Formula; Functional; Remark; Density [g/cm³]
a-SiO₂-Al₂O₃-B₂O₃-TiO₂ (molar ratio 57.5:16.2:8.8:17.5); ML-r2SCAN+rVV10; a learned potential made the glass; 2.50
amorphous La oxynitride with 73% N; ML-r2SCAN+rVV10; a learned potential made the glass; 6.09
amorphous Fe32Co44Al10Nb14; ML-r2SCAN; a learned potential made the glass; 7.89
amorphous Ti₄₆Cu₃₄Mo₂₀ alloy; ML-r2SCAN; a learned potential made the glass; 6.95